Note: every value here is a machine-learned estimate of the named method's result; none was calculated or measured. Some random noise has been added.

This section concerns Sn on the Si sublattice paired with Bi at a site normally held by Si at nearest-neighbour distance in α-quartz SiO2, whose pair binding energy (energy of the isolated neutral defects minus that of the neutral pair) in estimated HSE06 is 1.1 eV.
The estimated HSE06 value of the pairwise binding energy for α-quartz SiO2 containing a single Sb atom replacing O and Fe at an interstitial site as nearest neighbours (remark: all defects neutral) is about 4.13 eV.
Estimated HSE06 binding energy (cost of moving the two defects far apart, all species neutral) for a single Se atom replacing S and the Te-on-S substitution on neighbouring sites in ZnS: 0.2 eV.
Method: estimated HSE06; property: pair binding energy (energy of the isolated neutral defects minus that of the neutral pair); structure: substitutional Y on the Ga site immediately neighbouring the H interstitial in crystalline InGaZnO4, with Ga and Zn ordered in rows; value: 0.86 eV.
System: Al2O3 (C2/m) containing one Co atom in place of a host Al atom and an extra Cl atom between lattice sites as nearest neighbours; functional: estimated HSE06; neutral-pair binding energy: 0.9 eV.
The estimated HSE06 result for the defect-defect binding energy of Ga2O3 with the Cu interstitial sitting right next to Li substituting for Ga (remark: all defects neutral) is 4.63 eV.
Here the pairwise binding energy for the N interstitial immediately neighbouring Cl substituting for O in rutile SnO2 (remark: all defects neutral) is given by estimated HSE06 as about 1.7 eV.
Turning to the Mn interstitial immediately neighbouring a single Nb interstitial in bulk hexagonal BN, the estimated HSE06 binding energy (cost of moving the two defects far apart, all species neutral) amounts to 1.74 eV.
If estimated HSE06 is used for interstitial Mn and Pt on the C sublattice in adjacent positions in the C lattice, the resulting neutral-pair binding energy is about 4.3 eV.
